# Surrogate-model predictions (not simulated directly)

amorphous Fe60Co32B3P5; ML-DFT (r2SCAN) (remark: a learned potential made the glass; the modulus is about 15% above a fully relaxed glass's); Young's modulus E 154 GPa
barium aluminum tantalate (Ba₂AlTaO₆) (#146); ML-DFT (r2SCAN); static dielectric constant 22.8
C₃₀H₃₀Dy₂N₂O₁₆ (#2); ML-r2SCAN+rVV10; electron band mass 11.4 m_e
CaIInS (#143); ML-hybrid DFT (HSE06); predicted electronic band gap 1.84 eV
Hg₂InNaS₄ (#155), (022̄1) surface plane; ML-r2SCAN+rVV10; ionisation energy 5.81 eV
MoN₄SrZn₂ (#40), N-on-Mo antisite; ML-r2SCAN with HSE06 band edges (remark: further charges may be stable); acceptor ionization energy (0/-1) 1.84 eV
a-Mg₀.₈Si₀.₂O₁.₂/gallium nitride stack; ML-r2SCAN with hybrid band edges (remark: a learned potential made the glass; this method failed a lab check); electron injection barrier 1.84 eV
C13H13BrV4O6 (P-1); ML-r2SCAN+rVV10; predicted electronic band gap 1.54 eV